compound	symmetry	theory	remark	result
KSnGa	P-3m1	ML-DFT-r2SCAN	-	predicted band gap 0.00 eV
amorphous La55Si39Ti6 oxide	-	ML-DFT-r2SCAN	a learned potential made the glass	energy of formation per atom -3.43 eV/atom
Ge0.9B0.1O1.95–4H-SiC interface	-	ML-r2SCAN with hybrid band edges	a learned potential made the glass; this method failed a lab check	electron injection barrier 0.29 eV
Cd(0001) on Ta-ended TaB2(0001) (aluminium diboride structure)	-	ML-r2SCAN+rVV10	this method failed a lab check	reversible work per unit area to separate the interface into two free surfaces 2.90 J/m2